Learned estimates of DFT results for possibly hypothetical materials

With ML-r²SCAN with HSE06 band edges, we obtain for substitutional Tl on the Pb site in PbUO4 in Pbcm (in the growth that favours it most) (remark: further charges may be stable) a formation energy ΔEf with the Fermi level at the center of the bandgap of 0.21 eV.
With ML-r²SCAN with HSE06 band edges, we obtain for substitutional Si on the P site in Cd7GaP16 in P1 (in the growth that favours it most) (remark: further charges may be stable) a formation energy ΔEf with the Fermi level at the center of the bandgap of 0.95 eV.
With ML-r²SCAN with HSE06 band edges, we obtain for a missing Y atom in YHo3S6 in P21/m (in the growth that favours it most) (remark: further charges may be stable) a formation energy ΔEf with the Fermi level at the center of the bandgap of 1.92 eV.
With an ML model of the study of a defect (r²SCAN, against HSE06's band edges), we obtain for interstitial Cl in SrSiO3 in C2/c (remark: further charges may be stable) a defect formation energy at mid-gap under the most favorable growth conditions of 1.59 eV.
With an ML model of the study of a defect (r²SCAN+rVV10, against HSE06's band edges), we obtain for interstitial As in CuAu2TaTe4 in Pma2 (remark: further charges may be stable) a defect formation energy at mid-gap under the most favorable growth conditions of 1.96 eV.
Calculations on a missing Mg atom in Sr3Mg2Cu2P4 in P-3m1 (in the growth that favours it most) with ML-r²SCAN with HSE06 band edges (remark: further charges may be stable) yield a formation energy ΔEf with the Fermi level at the center of the bandgap of 0.54 eV.
Calculations on substitutional Er on the Sr site in Sr3W2O9 in C2/c (in the growth that favours it most) with ML-r²SCAN with HSE06 band edges (remark: further charges may be stable) yield a formation energy ΔEf with the Fermi level at the center of the bandgap of -0.32 eV.
With ML-r²SCAN with HSE06 band edges, we obtain for substitutional F on the O site in Bi2(SeO3)3 in P21/c (in the growth that favours it most) (remark: further charges may be stable) a formation energy ΔEf with the Fermi level at the center of the bandgap of 0.78 eV.
With an ML model of the study of a defect (r²SCAN, against HSE06's band edges), we obtain for interstitial Cl in ZnCuInSiTe4 in P2 (remark: further charges may be stable) a defect formation energy at mid-gap under the most favorable growth conditions of 1.83 eV.
With ML-r²SCAN with HSE06 band edges, we obtain for N on P's site in Ge3P4 in Cm (in the growth that favours it most) (remark: further charges may be stable) a formation energy ΔEf with the Fermi level at the center of the bandgap of 1.80 eV.
With ML-r²SCAN+rVV10 with HSE06 band edges, we obtain for S on Sb's site in Sb2Se3 in C2/m (in the growth that favours it most) (remark: further charges may be stable) a formation energy ΔEf with the Fermi level at the center of the bandgap of 1.01 eV.
Calculations on substitutional N on the S site in In2CdTeSe2S2 in C2 (in the growth that favours it most) with ML-r²SCAN with HSE06 band edges (remark: further charges may be stable) yield a formation energy ΔEf with the Fermi level at the center of the bandgap of 3.14 eV.
With ML-r²SCAN with HSE06 band edges, we obtain for a missing Lu atom in Lu2MoSe6 in P212121 (in the growth that favours it most) (remark: further charges may be stable) a formation energy ΔEf with the Fermi level at the center of the bandgap of 1.45 eV.
Calculations on Mo on Se's site in CdMgSe2 in Cm (in the growth that favours it most) with ML-r²SCAN+rVV10 with HSE06 band edges (remark: further charges may be stable) yield a formation energy ΔEf with the Fermi level at the center of the bandgap of 4.24 eV.
Calculations on an Ac-on-Zn antisite defect in Ac2ZnTiO6 in P21/c (in the growth that favours it most) with ML-r²SCAN with HSE06 band edges (remark: further charges may be stable) yield a formation energy ΔEf with the Fermi level at the center of the bandgap of 2.34 eV.
With ML-r²SCAN with HSE06 band edges, we obtain for substitutional Mn on the Zn site in CsRbZn2As2 in P-3m1 (in the growth that favours it most) (remark: further charges may be stable) a formation energy ΔEf with the Fermi level at the center of the bandgap of 0.14 eV.
Calculations on substitutional Al on the Mg site in Mg5O(OH)8 in Cmmm (in the growth that favours it most) with ML-r²SCAN with HSE06 band edges (remark: further charges may be stable) yield a formation energy ΔEf with the Fermi level at the center of the bandgap of 0.86 eV.
With an ML model of the study of a defect (r²SCAN, against HSE06's band edges), we obtain for substitutional Ca on the Al site in Al2CS in I-42d (remark: further charges may be stable) a defect formation energy at mid-gap under the most favorable growth conditions of 4.36 eV.
Calculations on substitutional Ag on the Al site in quartz-type AlAsO4 (in the growth that favours it most) with ML-r²SCAN with HSE06 band edges (remark: further charges may be stable) yield a formation energy ΔEf with the Fermi level at the center of the bandgap of 3.10 eV.
With ML-r²SCAN+rVV10 with HSE06 band edges, we obtain for a Te-on-S antisite defect in ordered MgTe0.5S0.5 in I-42d (in the growth that favours it most) (remark: further charges may be stable) a formation energy ΔEf with the Fermi level at the center of the bandgap of 0.04 eV.
Calculations on F vacancy in Cs2PdF6 in Fm-3m (in the growth that favours it most) with ML-r²SCAN with HSE06 band edges (remark: further charges may be stable) yield a formation energy ΔEf with the Fermi level at the center of the bandgap of 0.63 eV.
Calculations on substitutional Sb on the Ge site in GeO2 in P21/c (in the growth that favours it most) with ML-r²SCAN with HSE06 band edges (remark: further charges may be stable) yield a formation energy ΔEf with the Fermi level at the center of the bandgap of -0.17 eV.
With ML-r²SCAN+rVV10 with HSE06 band edges, we obtain for an In self-interstitial in SrIn2Se4 in Fddd (in the growth that favours it most) (remark: further charges may be stable) a formation energy ΔEf with the Fermi level at the center of the bandgap of 0.45 eV.
With an ML model of the study of a defect (r²SCAN, against HSE06's band edges), we obtain for interstitial N in Sr3Ga3SbSi2O14 in P321 (remark: further charges may be stable) a defect formation energy at mid-gap under the most favorable growth conditions of 4.92 eV.
Calculations on substitutional Cr on the Hf site in HfSnO4 in Cmmm (in the growth that favours it most) with ML-r²SCAN with HSE06 band edges (remark: further charges may be stable) yield a formation energy ΔEf with the Fermi level at the center of the bandgap of 1.15 eV.
Calculations on a S-on-P antisite defect in ZnGa4P4S in R3m (in the growth that favours it most) with ML-r²SCAN with HSE06 band edges (remark: further charges may be stable) yield a formation energy ΔEf with the Fermi level at the center of the bandgap of 0.32 eV.
With ML-r²SCAN+rVV10 with HSE06 band edges, we obtain for a Si-on-Be antisite defect in BeSiAsP in Pmm2 (in the growth that favours it most) (remark: further charges may be stable) a formation energy ΔEf with the Fermi level at the center of the bandgap of 1.03 eV.
Calculations on substitutional Li on the Be site in Be2Zn3SeS4 in I-4m2 (in the growth that favours it most) with ML-r²SCAN with HSE06 band edges (remark: further charges may be stable) yield a formation energy ΔEf with the Fermi level at the center of the bandgap of -0.34 eV.
Calculations on interstitial Ga in alpha-BiNbO4 with an ML model of the study of a defect (r²SCAN, against HSE06's band edges) (remark: further charges may be stable) yield a defect formation energy at mid-gap under the most favorable growth conditions of 0.01 eV.
Calculations on F on O's site in Na2TlTaO4 in I-42m (in the growth that favours it most) with ML-r²SCAN with HSE06 band edges (remark: further charges may be stable) yield a formation energy ΔEf with the Fermi level at the center of the bandgap of 1.00 eV.
Calculations on Se vacancy in InSiSe3 in P-31m (in the growth that favours it most) with ML-r²SCAN+rVV10 with HSE06 band edges (remark: further charges may be stable) yield a formation energy ΔEf with the Fermi level at the center of the bandgap of 1.49 eV.
With ML-r²SCAN with HSE06 band edges, we obtain for substitutional Al on the Zr site in Ag2ZnZrTe4 in I-4 (in the growth that favours it most) (remark: further charges may be stable) a formation energy ΔEf with the Fermi level at the center of the bandgap of 0.04 eV.